Calculated results with some random noise added

- alpha-Al2O3, N_{O}-Hf_{Al} pair: approximate DFT-HSE06 E_bind for (Hf_{Al}-N_{O}) (q = -1) from Hf_{Al} (q = 0) + N_{O} (q = -1) (energy released on pairing) -0.03 eV
- wurtzite AlN in P63mc, H_{i}-Li_{Al} pair: approximate DFT-HSE06 E_bind for (Li_{Al}-H_{i}) (q = +1) from Li_{Al} (q = 0) + H_{i} (q = +1) (energy released on pairing) 1.55 eV
- ferroelectric orthorhombic HfO2, N_{O}-Al_{Hf} pair: approximate DFT-HSE06 E_bind for Fermi energy at the conduction band edge (energy released on pairing) -0.24 eV
- ZB InP, V_{In}-S_{P} pair: approximate DFT-HSE06 (remark: S_P–v_In(+1) can rearrange into a lower defect; S_P–v_In can rearrange into a lower defect; v_In(0) can rearrange into a lower defect; the host may rearrange around v_In(0); v_In can rearrange into a lower defect) E_bind for (S_{P}-V_{In}) (q = +1) from S_{P} (q = +1) + V_{In} (q = 0) (energy released on pairing) 0.53 eV
- diamond cubic Si in Fd-3m, Ge on Si's site next to interstitial C: approximate DFT-HSE06 E_bind for Fermi energy at the conduction band edge (energy released on pairing) 0.29 eV
- beta-Ga2O3, Ti_{Ga}-F_{O} pair: approximate DFT-HSE06 E_bind for (F_{O}-Ti_{Ga}) (q = +2) from F_{O} (q = +1) + Ti_{Ga} (q = +1) (energy released on pairing) -0.44 eV
- zinc-blende GaAs in F-43m, Te_{As}-S_{As} pair: approximate DFT-HSE06 (remark: the host may rearrange around S_As–Te_As(0)) E_bind for neutral pair from neutral constituents (energy released on pairing) 0.28 eV
- 4H-SiC, Cl_{C}-B_{Si} pair: approximate DFT-HSE06 E_bind for Fermi energy at mid-gap (energy released on pairing) 3.11 eV
- HfZrO4 in Pc, La on Hf's site next to interstitial H, an ordered alloy: approximate DFT-HSE06 E_bind for (La_{Hf}-H_{i}) (q = -2) from La_{Hf} (q = -1) + H_{i} (q = -1) (energy released on pairing) 0.43 eV
- alpha-quartz SiO2, H_{i}-N_{O} pair: approximate DFT-HSE06 E_bind for (N_{O}-H_{i}) (q = +1) from N_{O} (q = 0) + H_{i} (q = +1) (energy released on pairing) 1.44 eV
- rhombohedral LaAlO3, Sr_{La}-Mg_{Al} pair: approximate DFT-HSE06 E_bind for (Mg_{Al}-Sr_{La}) (q = -2) from Mg_{Al} (q = -1) + Sr_{La} (q = -1) (energy released on pairing) 0.39 eV
- rutile SnO2 in P42/mnm, Ta_{Sn}-Ga_{Sn} pair: approximate DFT-HSE06 E_bind for (Ga_{Sn}-Ta_{Sn}) (q = +1) from Ga_{Sn} (q = 0) + Ta_{Sn} (q = +1) (energy released on pairing) 0.21 eV
- monoclinic InGaZnO4 in P2/m, N_{O}-Li_{Zn} pair, ordered alloy: approximate DFT-HSE06 (remark: the host may rearrange around Li_Zn–N_O(+6); Li_Zn–N_O(+6) may not be converged; N_O(+5) may not be converged) E_bind for (Li_{Zn}-N_{O}) (q = +6) from Li_{Zn} (q = +1) + N_{O} (q = +5) (energy released on pairing) 1.19 eV
- cubic ZnTe, P_{Te}-N_{Te} pair: approximate DFT-HSE06 (remark: the host may rearrange around N_Te–P_Te(+2)) E_bind for Fermi energy at the valence band edge (energy released on pairing) 1.3 eV